Estimated by a model fitted to DFT

compound, functional, remark, separation work [J/m^2]
Pd3B (010) on Hf3AlN (001), surrogate r2SCAN+rVV10, -, 3.9
P-421c Pd4S(001) on R-3c LaAlO3(10-14), surrogate r2SCAN+rVV10, this method failed a lab check: work of separation, 1.5
Pm-3m TmIn3(110) on P63/m Si3N4(10-10), surrogate r2SCAN+rVV10, this method failed a lab check: work of separation, 2.4
Pt (110) on PrPt2 (110), surrogate r2SCAN+rVV10, -, 4.3
Fm-3m LaMg3(110) on R-3m PdCoO2(0001), surrogate r2SCAN+rVV10, -, 4.9
Ca (100) on HoS (100), surrogate r2SCAN+rVV10, -, 1.3
Fm-3m LiI(100) on P3121 Te(10-10), surrogate r2SCAN+rVV10, -, 0.2
SrSi6N8 (100) on MgSb2O6 (100), surrogate r2SCAN+rVV10, -, 3.4